# Approximate values from a learned model for known or invented materials (not calculations)

With ML-r2SCAN+rVV10, we obtain for I4/mcm Nb5Si3(101) on Pnma YF3(010) (remark: this method failed a lab check) a work of separation per unit area of 0.8 J/m^2.

With ML-r2SCAN meta-GGA, we obtain for LiGdP4O14 [#2] an average electron effective mass of 20 m0.

With ML-r2SCAN meta-GGA, we obtain for Sr4Fe2Hf2O11 [#139] a predicted bandgap of 1.6 eV.

With ML-r2SCAN+rVV10, we obtain for K10Cu3BSe9 [#167] a compression modulus of 20 GPa.

With ML-r2SCAN meta-GGA, we obtain for a (110) slab of Sr5Pd4Au [#123] a work function of 2.6 eV.

With ML-r2SCAN meta-GGA, we obtain for Ta2Mn3Ir [#166] a compression modulus of 180 GPa.

With ML-r2SCAN+rVV10, we obtain for O12H7I3 [P-1] an average electron effective mass of 1.5 m0.

With ML-r2SCAN+rVV10 with HSE06 band edges, we obtain for W (110) on top of Sn-terminated SrSnO3 (010) an n-type barrier height of 0.3 eV.

Calculations on V2Ni3Si [#166] with ML-r2SCAN meta-GGA yield a modulus of elasticity in shear of 130 GPa.

With ML-r2SCAN+rVV10, we obtain for melt-quenched amorphous Nb0.69Ge0.13B0.1Si0.08O2.295 (remark: a learned potential made the glass) a ΔE_f of -2.7 eV atom⁻¹.

With an ML model of a learned potential, we obtain for amorphous Ge25Si8Ga19Se48 a density of 4.5 g/cc.

Calculations on Nb5Rh6Pd [#71] with ML-r2SCAN meta-GGA yield a free-carrier plasma frequency of 3.2 eV.

With ML-r2SCAN meta-GGA, we obtain for melt-quenched amorphous Sr0.7Zr0.19Si0.11O1.3 (remark: a learned potential made the glass) a static k value of 14.

Calculations on the Sr2Ta2O7 (010)/Cu2ZnSnS4 (001) interface with ML-r2SCAN+rVV10 (remark: this method failed a lab check) yield a work of separation per unit area of 0.8 J/m^2.

With ML-r2SCAN meta-GGA, we obtain for Li8Mg6Nb4NiS9O44 [#129] a predicted bandgap of 1.1 eV.

Calculations on the NaYS2 (10-11)/TbAs (100) interface with ML-r2SCAN+rVV10 (remark: this method failed a lab check) yield a work of separation per unit area of 0.7 J/m^2.

With ML-r2SCAN with HSE06's shift, we obtain for melt-quenched amorphous Si0.52Al0.29Zr0.19OxNy (N/(N+O) = 0.5) (remark: a learned potential made the glass; this method failed a lab check) a predicted Tauc band gap of 3.8 eV.

Calculations on the (0001) surface of TlNi2S3 [P-3m1] with ML-r2SCAN meta-GGA yield a surface energy γ of 0.1 J/m^2.

With ML-r2SCAN meta-GGA, we obtain for paired Fe-on-Rh and Rh-on-Fe antisites in Fe3Rh [#221] (charge: 0) a formation energy of a pair of neighbouring anti-site defects of 0.3 eV.

With ML-r2SCAN meta-GGA, we obtain for ScRhNiMo [#119] a modulus of elasticity in shear of 60 GPa.

Calculations on a (20-1) slab of Ag8AlRh7S16 [#12] (from the bulk band edges) with ML-HSE06 hybrid DFT yield an ionization potential of 5.9 eV.

With ML-r2SCAN+U, we obtain for Gd2GaFeO6 [Aem2] a hole mass of 3 m0.

With ML-HSE06+SOC, we obtain for the junction between Zn0.375Cd0.625Se and Zn0.375Cd0.125Mg0.5Se, (001) orientation, at the in-plane lattice constant of Zn0.625Cd0.375Se (remark: this method failed a lab check) a conduction band step from the first layer to the second layer of 0.6 eV.

With ML-r2SCAN+rVV10 with HSE06 band edges, we obtain for the TaN (110)/single-layer ZrS3 contact (remark: this method failed a lab check) an n-type barrier height of -0.1 eV.

With ML-r2SCAN meta-GGA, we obtain for Bi3SbN2 [#36] a predicted bandgap of 0.0 eV.

With ML-r2SCAN meta-GGA, we obtain for Ag2HfO3 [#12] an ε_s of 14.

Calculations on melt-quenched amorphous Al0.4Si0.33Sr0.27O1.53 with an ML model of a learned potential yield a density of 3.1 g/cc.

Calculations on C20H12P2O2 [#81] with ML-r2SCAN+rVV10 yield a hole mass of 7 m0.

With ML-DD-RSH-CAM with spin-orbit coupling, we obtain for Cu4VS5 [#82] a predicted bandgap of 0.7 eV.

With ML-r2SCAN meta-GGA, we obtain for ZnPd3O7 [P-1] (at 300 K) a κ_lat without phonon-isotope scattering of 23 W/(m·K).

Calculations on the a-SiO2/a-HfO2 heterostructure with a ternary oxide interlayer of 75 cation% Pa and 25 cation% Nb with ML-r2SCAN meta-GGA (remark: a learned potential made the glass; this method failed a lab check; the HfO2 is largely crystalline) yield a ΔV_th of -0.20 V.

With ML-r2SCAN meta-GGA, we obtain for Zr2Ga6CuRu [C222] (remark: without LO-TO splitting) a top zone-centre optical mode of 273 cm⁻¹.